Predictions of a model fitted to DFT for known or invented materials (not first-principles results).

Crystal & Symmetry & Case & Functional & Remark & Result \\
\hline
BaSb2N & Cmm2 & (201) surface & ML-r2SCAN+rVV10 & - & surface energy 0.42 J/m² \\
In0.4375Ga0.5625As/AlAs0.3125P0.6875 on a (001) InAs substrate & - & - & ML-HSE06 + SOC & this method failed a lab check & electron barrier from the first layer into the second 0.46 eV \\
La2SiO5(100) covered by Al(111) & - & - & ML-r2SCAN+rVV10 & this method failed a lab check & work of separation 0.99 J/m² \\
Re2P on Si(001), with segregated As & - & - & ML-r2SCAN meta-GGA & - & interface energy 1.23 J/m² \\
Fm-3m Al(111) on Im-3m Ta(110), fit 3 & - & - & ML-r2SCAN+rVV10 & this method failed a lab check & work of separation 3.81 J/m² \\
SrZnSiH & #129 & - & ML-r2SCAN meta-GGA & - & estimated band gap 0.00 eV \\
In0.5Ga0.5As/AlAs0.5Sb0.5 on InP(001) & - & - & ML-HSE06 + SOC & this method failed a lab check & hole barrier from the first layer into the second 0.05 eV \\
CsLi2I3 & P-4m2 & - & ML-HSE06 hybrid DFT & - & estimated band gap 5.01 eV \\
Be18Al3CrO24 & #162 & - & ML-r2SCAN+U & without LO-TO splitting & top optical phonon 1005 cm⁻¹ \\
NdMnIrSi2 & Pm & (010) surface & ML-r2SCAN meta-GGA & - & adsorption energy of H by r2SCAN -0.72 eV \\
amorphous Si69Sc24Y7 oxynitride with 23% N & - & - & an ML model of a learned potential & - & density 2.98 g/cm³ \\
LiInTe2 & #186 & temperature: 300 & ML-r2SCAN meta-GGA & - & mean lattice thermal conductivity with one isotope of each element at 300 K by the Boltzmann equation in r2SCAN 4.0 W/(m K) \\
Er2HfS5 & Pnma & Hf on Er's site & ML-r2SCAN with HSE06 band edges & further charges may be stable; 4f levels left out & transition level above valence band (+1/0) 1.90 eV \\
CoSi2(111)–monolayer SnO interface & - & - & ML-r2SCAN+rVV10 with HSE06 band edges & this method failed a lab check & electron barrier 1.58 eV \\
SrCaGe2Te2O12 & #11 & - & ML-HSE06 hybrid DFT & - & estimated band gap 4.33 eV \\
amorphous Si58Zr21N21 oxide & - & - & ML-r2SCAN+rVV10 & a learned potential made the glass & formation energy -2.87 eV/atom \\
Sc6Sn2GeSe15 & #85 & - & ML-r2SCAN meta-GGA & - & hole mass 1.03 m_e \\
Sr4Ca2Al6Se12S3 & #156 & - & an ML model of an optimally tuned hybrid with spin-orbit coupling & - & estimated band gap 2.78 eV \\
PbTiO3/LaAl0.5Sc0.5O3 on a (001) SrSnO3 substrate & - & - & an ML model of a dielectric-dependent hybrid + SOC & this method failed a lab check & hole barrier from the first layer into the second 1.15 eV \\
TiNbGa & #194 & - & ML-r2SCAN meta-GGA & - & bulk modulus 156 GPa \\
Pt3Ge2(100) on CdTe(111)B, coincidence cell 3 & - & - & ML-r2SCAN+rVV10 with HSE06 band edges & this method failed a lab check & electron barrier 0.54 eV \\
Ni2B(101) covered by Zn(0001) & - & - & ML-r2SCAN+rVV10 & this method failed a lab check & work of separation 2.95 J/m² \\
YIr2 on Si(111), with segregated Se & - & - & ML-r2SCAN meta-GGA & - & interface energy -0.35 J/m² \\
RhP4F12 & #217 & - & ML-HSE06+D3 & - & estimated band gap 4.10 eV \\